Estimated by a model fitted to DFT

At the ML-predicted r2SCAN+rVV10 level, a HfMo2(110)/Sn(101) stack shows a work of separation per unit area of 3.4 J m-2.
At the ML-predicted r2SCAN+rVV10 level, a Ti6O(10-10)/Li(100) stack shows a work of separation per unit area of 1.9 J m-2.
At the ML-predicted r2SCAN+rVV10 level, a Cr2AlC(0001)/CrBr3(0001) stack (remark: this method failed a lab check: work of separation) shows a work of separation per unit area of 0.4 J m-2.
According to ML-predicted r2SCAN+rVV10, a Si(100)/LaCuOS(001) stack has a work of separation per unit area of 2.3 J m-2.
At the ML-predicted r2SCAN+rVV10 level, a Pd3Sn(111)/PdGa(110) stack shows a work of separation per unit area of 2.5 J m-2.
According to ML-predicted r2SCAN+rVV10, an YZn(110)/PdTe(0001) stack has a work of separation per unit area of 2.9 J m-2.
According to ML-predicted r2SCAN+rVV10, a SrHg(100)/Bi2SiO5(100) stack (remark: this method failed a lab check: work of separation) has a work of separation per unit area of 2.5 J m-2.
According to ML-predicted r2SCAN+rVV10, Cmcm YGe3(010) on Fm-3m Rh(111) has a work of separation per unit area of 4.2 J m-2.